ML-r²SCAN predicts that the (100) LaGeAs<sub>2</sub> surface (P4/nmm, #129) has a surface energy per unit area of 0.70 J/m2. ML-r²SCAN predicts that the (110) LiCaPr<sub>5</sub>C<sub>2</sub>Br<sub>10</sub> surface (Cm, #8) has a surface energy per unit area of 0.23 J/m2. ML-r²SCAN+rVV10 predicts that the (221) In<sub>32</sub>SP<sub>31</sub> surface (P-43m, #215) has a surface energy per unit area of 1.02 J/m2. ML-r²SCAN+U predicts that a (100) slab of lithium bismuth iron oxide (Li<sub>5</sub>Bi<sub>2</sub>Fe<sub>3</sub>O<sub>10</sub>) (P1, #1) has a surface energy per unit area of 0.62 J/m2. ML-r²SCAN+rVV10 predicts that a (-111) slab of copper nickel tin sulfide (Cu<sub>2</sub>NiSnS<sub>4</sub>) (P1, #1) has a surface energy per unit area of 0.66 J/m2. ML-PBEsol gives a (010) slab of zirconium hafnium nitride (Zr<sub>3</sub>HfN<sub>2</sub>) (Amm2, #38) a surface energy per unit area of 2.26 J/m2. ML-r²SCAN gives the (001) surface of Ca2Pd2Ge (C2/c) a surface energy per unit area of 0.99 J/m2. ML-r²SCAN predicts that a (221) slab of V-Fe-La compound V<sub>6</sub>FeLa (Pm-3, #200) has a surface energy per unit area of 1.75 J/m2. ML-r²SCAN predicts that a (100) slab of manganese aluminum silicide (Mn<sub>2</sub>AlSi) (Fm-3m, #225) has a surface energy per unit area of 1.66 J/m2. ML-r²SCAN predicts that the (011) surface of NaSrB5O9 (P21/c) has a surface energy per unit area of 0.70 J/m2. ML-r²SCAN predicts that a (211) slab of Sc-Al compound ScAl<sub>2</sub> (Imma, #74) has a surface energy per unit area of 1.42 J/m2. ML-r²SCAN predicts that the (10-10) LiIrAsP surface (P6<sub>3</sub>mc, #186) has a surface energy per unit area of 0.93 J/m2.